Surrogate-model predictions

V₆Si₅(011) on top of NbRu(101)
functional: estimated r2SCAN+rVV10
work of separation: 4 J m⁻²

Pt₂Si₃(101̄0) on top of yttrium diboride (112̄0)
functional: estimated r2SCAN+rVV10
work of separation: 3.5 J m⁻²

niobium(100) on top of ScPd₃(110)
functional: estimated r2SCAN+rVV10
work of separation: 4.1 J m⁻²

P-3m1 SnS2(0001) on R-3 SbI3(0001)
functional: estimated r2SCAN+rVV10
work of separation: 0.2 J m⁻²

Y₃TaO₇(110) on top of barium hexafluorotitanate (112̄0)
functional: estimated r2SCAN+rVV10
work of separation: 0.7 J m⁻²

R-3c Ga2O3(0001) on F-43m GaSb(111)B
functional: estimated r2SCAN+rVV10
work of separation: 1.2 J m⁻²

tungsten(110) bonded to lithium phosphate (010)
functional: estimated r2SCAN+rVV10
remark: this method failed a lab check: a work of adhesion's change between two substrates
work of separation: 0.7 J m⁻²

antimony(0001) bonded to N-ended Ti₃AlN(111)
functional: estimated r2SCAN+rVV10
remark: this method has passed no lab check, and failed one on pairs that react
work of separation: 0.8 J m⁻²

R-3 La4Ti3O12(10-14) on Fm-3m MgSe(100)
functional: estimated r2SCAN+rVV10
work of separation: 0.7 J m⁻²

Pm-3m AuZn(110) on Fd-3m HfMo2(100)
functional: estimated r2SCAN+rVV10
work of separation: 3.8 J m⁻²

P63mc CdSe(11-20) on Fm-3m KI(110)
functional: estimated r2SCAN+rVV10
work of separation: 0.3 J m⁻²

Fm-3m Rh2P(111) on P-3m1 CaI2(0001)
functional: estimated r2SCAN+rVV10
remark: this method failed a lab check: work of separation
work of separation: 0.4 J m⁻²